Rb$_2$KHo$_2$Br$_9$ [P$\bar{3}$m1, #164] | ML-r2SCAN+rVV10 shifted to the HSE06 gap (remark: 4f levels left out) | predicted optical absorption onset relative to E$_g$: 0.213 eV
Rb$_2$FeF$_4$ [I4/mmm, #139] | ML-r2SCAN+U+rVV10 shifted to the HSE06 gap | predicted optical absorption onset relative to E$_g$: 2.278 eV
C$_7$H$_{11}$ClAs$_2$O$_2$S [P$\bar{1}$, #2] | ML-r2SCAN+rVV10 shifted to the HSE06 gap | predicted optical absorption onset relative to E$_g$: 0.076 eV
K2LiFeF6 [Fm-3m] | ML-r2SCAN+U shifted to the HSE06 gap | predicted optical absorption onset relative to E$_g$: 0.401 eV
Ca₂TmFe₃O₈ (calcium thulium iron oxide) [#26] | ML-r2SCAN+U shifted to the HSE06 gap (remark: 4f levels left out) | predicted optical absorption onset relative to E$_g$: 0.436 eV
C14H15N3O4S [P-1] | ML-r2SCAN+rVV10 shifted to the HSE06 gap | predicted optical absorption onset relative to E$_g$: 0.048 eV
RbCuThS3 [Cmcm] | ML-r2SCAN+rVV10 shifted to the HSE06 gap | predicted optical absorption onset relative to E$_g$: 0.326 eV
Pu$_2$Si$_2$O$_7$ [C2/m, #12] | ML-r2SCAN shifted to the HSE06 gap | predicted optical absorption onset relative to E$_g$: 0.059 eV